Surrogate-model predictions

formula	theory	remark	work of separation [J/m²]
R3m NiS(02-21) on Pm-3m CoGa(110)	ML-r²SCAN+rVV10	-	1.94
Fm-3m Rh2P(110) grown on Fm-3m ThGe(100)	ML-r²SCAN+rVV10	-	2.63
P63/mmc PtSn(10-10) grown on R-3m NaHoS2(10-14)	ML-r²SCAN+rVV10	this method failed a lab check: work of separation	0.79
P6/mmm SrAg5(10-10) grown on P63/mmc AuSn(10-10)	ML-r²SCAN+rVV10	-	1.92
R-3c Ni3C(10-14) grown on P63/mmc Co(0001)	ML-r²SCAN+rVV10	-	4.27
Pm-3m HfIr3(111) grown on Fm-3m SrCl2(111)	ML-r²SCAN+rVV10	this method failed a lab check: work of separation	0.73
Pm-3m HoMg(100) grown on Fm-3m Au(100)	ML-r²SCAN+rVV10	-	3.44
Fm-3m La(100) grown on Pm-3m YMg(110)	ML-r²SCAN+rVV10	-	1.67
Fm-3m Al(100) grown on Pnma Ir3Si4(100)	ML-r²SCAN+rVV10	-	2.68
Pm-3m BaSnO3(100) grown on I41/amd YPO4(110)	ML-r²SCAN+rVV10	-	1.19
I-42d CaGeN2(110) grown on I41/a AgTcO4(001)	ML-r²SCAN+rVV10	-	1.25
Bi(0001) in contact with AlF3(01−12)	ML-r²SCAN+rVV10	this method failed a lab check: a work of adhesion's change between two substrates	0.18